Learned estimates of DFT results for possibly hypothetical materials

formula, theory, remark, ideal work of separation (W_sep) [J/m²]
hexagonal Er(10-10)/W(111) [Im-3m], ML-r²SCAN+rVV10, this method failed a lab check, 3.87